Rough figures, taken from calculations and perturbed at random

formula; space group; case; method; remark; migration barrier (within the (0 0 1) plane) [eV]
rhombohedral FOY; R-3m, No. 166; migration of the Zr interstitial, rhombohedral, q=+4; approximate DFT (r2SCAN); "In r2SCAN the search met a form with two or more host atoms on other elements' sites, 3.4 eV under the path's top; The lowest form's or the saddle's largest moves, in the smaller cell and then in HSE06, add up to over 0.8 Å, so HSE06's value is less sure"; 3.49